These calculated values have been blurred a little, so none is exact.

For Mo interstitial migration in θ-Al₂O₃ (2+ charge state, unpaired electrons: 2), we find the approximate r2SCAN migration barrier ΔE_m in all three dimensions (upper limit) to be 2.3 eV.
Entry for the Ge/Si(111) interface: approximate HSE06 VBO (Ge relative to Si) = 0.9 eV.
What does approximate HSE06 with spin–orbit coupling give for the CBO (GaAs₀.₃₇₅Sb₀.₆₂₅ relative to GaAs₀.₅₆₂₅Sb₀.₄₃₇₅) of the junction between GaAs₀.₅₆₂₅Sb₀.₄₃₇₅ and GaAs₀.₃₇₅Sb₀.₆₂₅ grown on GaAs₀.₅₆₂₅Sb₀.₄₃₇₅(001)? about -0.08 eV.
For reference, the approximate HSE06 pair binding energy (isolated defects minus complex) for neutral pair from neutral constituents for the complex formed by a Si substitutional on Ga and a Si substitutional on In (SiGa–SiIn) in CuAu-I ordered InGaAs₂ (alloy in an ordered configuration) (remark: Si_Ga–Si_In(+2) can rearrange into a lower defect) is about -0.11 eV.
Note on the complex formed by a Zr substitutional on Y and an O vacancy (ZrY–VO) in cubic Y₂O₃ (Ia3̄): lowest obtained energy ΔE_min at 4.22 Å defect spacing and charge +3, measured from the closest-pair configuration with approximate r2SCAN is -0.13 eV.
Within approximate HSE06, the metastable E_CBM - E(0/+1) for the complex formed by a Zr substitutional on Hf and an O interstitial (Zr_Hf–Oᵢ) in polar orthorhombic HfO₂ (Pca2₁) comes to 5.0 eV.
System: Mg migration by the vacancy mechanism in Nb (Im-3m, bcc, on Nb's site, paired with a vacancy of Nb); functional: approximate r2SCAN; three-dimensional migration energy: 0.87 eV.
Property: segregation energy relative to bulk silicon; system: B substituting for Ge or Si at the Si₀.₅Ge₀.₅/Si(111) heterointerface (areal density 1.95 × 10¹⁴ cm⁻²) (remark: the alloy is an ordered stand-in); approximate r2SCAN value: about -0.3 eV.
We report the approximate PBE0 E(+1/+2) - E_VBM for the complex formed by a F substitutional on O and a Ta substitutional on Hf (FO–TaHf) in HfZrO₄ (Pc, alloy in an ordered configuration) as about 4.95 eV.
Note that the approximate HSE06 E_CBM - E(0/+1) for an O substitutional on C (OC) in 4H-SiC is about 0.10 eV.
Here the CBO (phosphorene relative to WS₂) for the 2D heterostructure phosphorene/WS₂ is given by approximate r2SCAN+rVV10 with HSE06 band edges as 0.22 eV.
